These calculated values have been blurred a little, so none is exact

Crystal & Symmetry & System & Theory & Remark & Result \\
\hline
zinc-blende SiGe & F-43m & 1NN complex of substitutional B on the Si site with a vacancy left by a missing Si atom, an ordered alloy & approximate HSE06 & B_Si–v_Si can rearrange into a lower defect; B_Si(-1) can rearrange into a lower defect & energy gain upon B_Si(-1) + v_Si(0) → B_Si–v_Si(-1) -0.39 eV \\
hexagonal La2O3 & - & first-neighbour pair formed by an interstitial H atom and Hf at a site normally held by La & approximate HSE06 & - & complex binding energy with E_F at the host's own trapped hole's level 0.18 eV \\
zinc-blende CdTe & - & nearest-neighbour configuration of one H atom in an interstitial position and substitutional Ag on the Cd site & approximate HSE06 & - & equilibrium binding energy at the conduction band's bottom -0.11 eV \\
cassiterite (SnO2) & - & Ta at a site normally held by Sn with Ga occupying one Sn site as its nearest neighbour & approximate HSE06 & - & pair binding energy at total charge +1 0.01 eV \\
HfO2 & Pca21 & N_O-H_i complex & approximate HSE06 & - & pair binding energy (N_O(+3) + H_i(+1) → N_O–H_i(+4)) -0.76 eV \\
Hf0.5Zr0.5O2 in hafnia's polar orthorhombic form, with Hf and Zr in alternate (001) planes & - & Sc_Hf-Sr_Hf pair & approximate HSE06 & the host may rearrange around Sc_Hf–Sr_Hf(+1); the host may rearrange around Sr_Hf(+1) & energy lowering upon pairing, Sc_Hf(0) + Sr_Hf(+1) → Sc_Hf–Sr_Hf(+1) 0.85 eV \\
zinc-blende AlAs & - & Be substituting for Al next to a Te atom occupying an As site & approximate HSE06 & - & Fermi-level-dependent binding energy at the conduction band's bottom 1.07 eV \\
α-quartz SiO2 & - & Al on Si's site next to B on Si's site & approximate HSE06 & - & pair binding energy for a Fermi level at the conduction band's bottom -1.41 eV \\
zircon-type ZrSiO4 & - & nearest-neighbor pair of substitutional N on the O sublattice and La substituting for Zr & approximate HSE06 & La_Zr–N_O(+5) may not be converged; the host may rearrange around La_Zr–N_O(+5); N_O(+5) can rearrange into a lower defect; N_O(+5) may not be converged; the host may rearrange around N_O(+5) & binding energy at E_F = the valence band's top 1.06 eV \\
beta-Ga2O3 & C2/m & Ca_Ga-Fe_Ga complex & approximate HSE06 & - & binding energy, neutral complex from neutral partners 1.09 eV \\
wurtzite GaN & - & extra, interstitial nitrogen atom beside arsenic at a nitrogen site & approximate HSE06 & - & binding energy (positive if they attract) (between neutral defects) -0.09 eV \\
bixbyite Sc2O3 & - & extra, interstitial H atom paired with a H atom at an interstitial site & approximate HSE06 & - & binding energy in the neutral charge state 3 eV \\
zircon-type HfSiO4 & - & Al at a Si site next to Y substituting for Hf & approximate HSE06 & the host may rearrange around Al_Si–Y_Hf(+1) & binding energy (attraction positive) for Al_Si(+1) + Y_Hf(0) → Al_Si–Y_Hf(+1) 0.24 eV \\
theta-Al2O3 & - & F_O-V_O pair & approximate HSE06 & - & binding energy (positive if they attract) (between neutral defects) 1.23 eV \\
monoclinic ZrO2 & P21/c & Ga on Zr's site next to Sr on Zr's site & approximate HSE06 & the host may rearrange around Ga_Zr–Sr_Zr(0); the host may rearrange around Sr_Zr(0) & charge-conserving binding energy for Ga_Zr(0) + Sr_Zr(0) → Ga_Zr–Sr_Zr(0) 0.82 eV \\
4H-SiC & - & single P atom replacing Si immediately neighbouring Sc substituting for Si & approximate HSE06 & - & defect-pair binding energy for P_Si(+1) + Sc_Si(0) → P_Si–Sc_Si(+1) 0.52 eV \\